NdZn4 (space group Cmcm) / ML-r2SCAN / B_0 80 GPa